Estimated by a model fitted to DFT

Task: estimate the ML-predicted HSE06 result for interstitial Cl next to interstitial Na in silicon.
Answer: binding energy for Cl_i(+1) + Na_i(+1) → Cl_i–Na_i(+2) -0.06 eV

Q: What does estimated HSE06 give for a Si substitutional on In complexed with vanadium in an interstitial position in ZB InP?
A: The binding energy (positive if they attract) (between neutral defects) is 0.35 eV.

Task: estimate the ML-predicted HSE06 result for a B atom occupying a Hf site paired with Ti on the Hf site in HfO2 [Pca21].
Answer: binding energy (positive if they attract) (B_Hf(+2) + Ti_Hf(0) → B_Hf–Ti_Hf(+2)) 0.54 eV

Q: What does ML-estimated HSE06 give for substitutional magnesium on the tungsten sublattice paired with a fluorine interstitial in 2H-WSe2 [P63/mmc]?
A: The binding energy at E_F = the conduction band's bottom is -0.77 eV.

Task: estimate the ML-predicted HSE06 result for Cl on the O sublattice immediately neighbouring P at a site normally held by O in MgO [Fm-3m].
Answer: energy lowering upon pairing, Cl_O(+1) + P_O(-1) → Cl_O–P_O(0) 0.59 eV

Task: estimate the estimated HSE06 result for a complex of Ag in place of one Hf atom and a Cu atom occupying a Si site in HfSiO4 [I41/amd].
Answer: reaction energy gain for Ag_Hf(-1) + Cu_Si(-1) → Ag_Hf–Cu_Si(-2) 0.68 eV

Q: What does estimated HSE06 give for a complex of Cd at a site normally held by Zn and interstitial Zn at nearest-neighbour separation in wurtzite ZnO?
A: The neutral binding energy is 0.31 eV.

Q: What does estimated HSE06 give for a complex of a single As atom replacing Ga and Cl at a site normally held by N at nearest-neighbour separation in wurtzite GaN?
A: The charge-conserving binding energy for As_Ga(0) + Cl_N(+2) → As_Ga–Cl_N(+2) is 0.9 eV.

Q: What does ML-estimated HSE06 give for a nearest-neighbor pair of yttrium replacing a gallium atom and selenium in place of one oxygen atom in β-Ga2O3?
A: The energy gain upon Se_O(0) + Y_Ga(0) → Se_O–Y_Ga(0) is -0.26 eV.

Q: What does ML-HSE06 give for boron replacing a zirconium atom paired with substitutional carbon on the oxygen sublattice in baddeleyite (ZrO2)?
A: The neutral-state association energy is 4.5 eV.

Q: What does ML-HSE06 give for Li substituting for Al next to the Cl_O substitutional defect in α-Al2O3?
A: The Fermi-level-dependent binding energy at mid-gap is 1.76 eV.

Q: What does ML-HSE06 give for the nearest-neighbour configuration of a single Be atom replacing B and an extra Co atom between lattice sites in bulk hexagonal BN?
A: The equilibrium binding energy at the valence band's top is 2.28 eV.

Q: What does ML-HSE06 give for Na on Ga's site next to interstitial Na in zinc-blende GaSb?
A: The binding energy (positive if they attract) (Fermi level at the valence band's top) is 0.59 eV.

Q: What does ML-predicted HSE06 give for Ba on In's site next to C on In's site in bixbyite In2O3 [Ia-3]?
A: The binding energy (Fermi level at the host's own trapped hole's level) is 1.11 eV.

Q: What does estimated HSE06 give for the Cr_i-O_i pair in HfZrO4 [Pc] (an ordered alloy)?
A: The binding energy in the neutral charge state is 3.3 eV.

Q: What does ML-HSE06 give for the N_S-V_Zn complex in zinc-blende ZnS [F-43m]?
A: The binding energy associated with N_S(-1) + v_Zn(0) → N_S–v_Zn(-1) is 0.42 eV.

Q: What does estimated HSE06 give for a Sb_Ge substitution paired with a Ge atom at an interstitial site in diamond-cubic Ge [Fd-3m]?
A: The fixed-charge binding energy for Sb_Ge(+1) + Ge_i(0) → Sb_Ge–Ge_i(+1) is 0.1 eV.

Task: estimate the ML-HSE06 result for N at an interstitial site immediately neighbouring Y occupying one Si site in α-quartz SiO2.
Answer: binding energy for E_F pinned at the valence band's top 0.81 eV

Q: What does ML-HSE06 give for a Nb atom occupying a Ge site next to Ti at a Ge site in rutile GeO2 [P42/mnm]?
A: The binding energy (positive if they attract) (between neutral defects) is 0.13 eV.

Task: estimate the ML-predicted HSE06 result for a C_As substitution next to a K_In substitution in CuAu-type InGaAs2 (an ordered alloy).
Answer: binding energy (positive if they attract) (C_As(-1) + K_In(0) + h⁺ → C_As–K_In(0)) 0.71 eV

Q: What does estimated HSE06 give for K substituting for C and a single N atom replacing C side by side in diamond?
A: The charge-conserving binding energy for K_C(-2) + N_C(0) → K_C–N_C(-2) is 5.6 eV.

Q: What does estimated HSE06 give for a complex of Mg at a C site and a K interstitial in 4H-SiC?
A: The association energy for Mg_C(-2) + K_i(+1) → Mg_C–K_i(-1) is 1.47 eV.

Q: What does estimated HSE06 give for Mn at a Zn site paired with interstitial O in zinc-blende ZnSe?
A: The binding energy with pair and constituents neutral is 0.26 eV.

Task: estimate the ML-estimated HSE06 result for the 1NN complex of the La_Mo substitutional defect with the Ta_Mo substitutional defect in molybdenite (MoS2) [P63/mmc].
Answer: binding energy (positive if they attract) (La_Mo(+1) + Ta_Mo(-1) + h⁺ → La_Mo–Ta_Mo(+1)) 0.58 eV

Q: What does surrogate HSE06 give for the In vacancy next to Ca substituting for Zn in InGaZnO4 [P2/m] (an ordered alloy)?
A: The charge-conserving binding energy for Ca_Zn(0) + v_In(-3) → Ca_Zn–v_In(-3) is 0.17 eV.

Q: What does ML-estimated HSE06 give for an interstitial Mn atom paired with substitutional P on the O site at nearest-neighbour distance in tetragonal rutile SnO2?
A: The pair binding energy (P_O(0) + Mn_i(+2) → P_O–Mn_i(+2)) is 1.46 eV.

Q: What does ML-HSE06 give for a vacancy on the Si sublattice and the As-on-Si substitution on neighbouring sites in β-Si3N4?
A: The fixed-charge binding energy (q = -1) is 1.83 eV.

Q: What does ML-estimated HSE06 give for substitutional Zn on the Si site and B occupying one Si site on neighbouring sites in zinc-blende SiGe [F-43m] (an ordered alloy)?
A: The binding energy (positive if they attract) (B_Si(-1) + Zn_Si(0) → B_Si–Zn_Si(-1)) is 0.06 eV.

Q: What does ML-estimated HSE06 give for substitutional La on the Sr site paired with a single Y atom replacing Ti at nearest-neighbour distance in antiferrodistortive SrTiO3?
A: The complex binding energy with E_F at the conduction band's bottom is -0.15 eV.

Q: What does ML-HSE06 give for the Cu_La-Mn_i pair in hexagonal La2O3?
A: The pair binding energy at total charge +2 is 2.27 eV.

Task: estimate the ML-estimated HSE06 result for As on Ga's site next to Na on Ga's site in ZB GaAs.
Answer: stabilization energy of the pair in As_Ga(+2) + Na_Ga(-2) → As_Ga–Na_Ga(0) 1.31 eV

Task: estimate the ML-HSE06 result for Na replacing an Al atom beside Ba in place of one Al atom in zinc-blende AlAs.
Answer: binding energy (positive if they attract) (Ba_Al(0) + Na_Al(-2) → Ba_Al–Na_Al(-2)) 0.33 eV